In place of calculations or measurements, all entries below give a machine-learned model's estimate of what the named method would yield. Some random noise has been added.

[estimated hybrid DFT (HSE06)] The binding energy for neutral defects (positive means attraction) for the molybdenum-tantalum pair (Mo_{i}–Ta_{Ge}) in diamond-cubic Ge (Fd-3m, cubic) is 1.36 eV.
With estimated hybrid DFT (HSE06), the binding energy E_b for neutral defects (isolated defects minus complex) for Te on Ge's site next to interstitial Nb in diamond-cubic Ge (Fd-3m) is 0.81 eV.
For the O-Au pair (O_{i}–Au_{Ge}) in zinc-blende Si0.5Ge0.5 (F-43m, ordered alloy phase), we find the estimated hybrid DFT (HSE06) binding energy (positive if they attract) (between neutral defects) to be about 0.2 eV.
The estimated hybrid DFT (HSE06) number for the total complex binding energy (summed formation energies of the neutral constituents minus that of the neutral cluster) of the SiSeV complex in diamond-cubic Ge (Fd-3m) is 2.89 eV.
